A fitted model's guesses for possibly hypothetical materials.

According to ML-DD-RSH-CAM, interstitial hydrogen (H$_{\mathrm{i}}$) in AgNO$_{3}$ [R3c, no. 161] (remark: further charges may be stable) has a transition level above valence band (+1/0) of 2.60 eV.
At the ML-r²SCAN level, a film of Ta$_{2}$C on Si (110), with segregated Sr shows an interface energy of 0.94 J/m².
According to ML-r²SCAN, CdAl$_{4}$P$_{4}$Se [R3m, no. 160] has a bulk modulus of 81 GPa.
According to ML-r2SCAN+rVV10, 2L-HfTe$_{2}$ (remark: this method failed a lab check) has a work of separation of 0.310 J/m².
At the ML-HSE06 level, SnUO$_{4}$ [Pbcn, no. 60] shows an estimated band gap of 2.52 eV.
According to ML-r²SCAN, the Mo$_{3}$Mn/ZrO$_{2}$ interface (remark: a learned potential made the glass) has a unrelaxed work of separation of 2.99 J/m².
According to an ML model of a learned potential, Ge$_{58}$Si$_{12}$Se$_{30}$ glass (at.%) has a density of 4.46 g/cm³.
At the ML-r²SCAN level, the a-SiO$_{2}$/a-HfO$_{2}$ heterostructure with a ternary oxide interlayer of 75 cation% C and 25 cation% P (remark: a learned potential made the glass; this method failed a lab check; the HfO2 is largely crystalline) shows a threshold shift of -0.629 V.